Machine-learning estimates, not calculations

Calculations on tetragonal MoSi₂(001) with a hexagonal NiSb(101̄0) overlayer with estimated r2SCAN+rVV10 yield an ideal work of separation (W_sep) of 1.4 J/m^2.

With estimated r2SCAN+rVV10, we obtain for orthorhombic SrCaSi(100) with an orthorhombic Sr₂Si(100) overlayer an ideal work of separation (W_sep) of 1.47 J/m^2.

Calculations on cubic Ti₂C(100) with a hexagonal Cd(101̄1) overlayer with estimated r2SCAN+rVV10 yield an ideal work of separation (W_sep) of 2.33 J/m^2.

Calculations on orthorhombic Ru₂Si(010) with a hexagonal Er(0001) overlayer with estimated r2SCAN+rVV10 yield an ideal work of separation (W_sep) of 4.16 J/m^2.

Calculations on rhombohedral Sr₂NI(112̄0) with a tetragonal Sm₂O₂Te(103) overlayer with estimated r2SCAN+rVV10 yield an ideal work of separation (W_sep) of 0.86 J/m^2.

Calculations on R-3m Sr3P2O8(0001) on P63/mmc LiO(0001) with estimated r2SCAN+rVV10 yield an ideal work of separation (W_sep) of 1.43 J/m^2.

Calculations on cubic HoTl(110) with a cubic Cu(100) overlayer with estimated r2SCAN+rVV10 yield an ideal work of separation (W_sep) of 2.68 J/m^2.

Calculations on cubic Li₂Se(111) with a hexagonal BN(0001) overlayer with estimated r2SCAN+rVV10 yield an ideal work of separation (W_sep) of 0.28 J/m^2.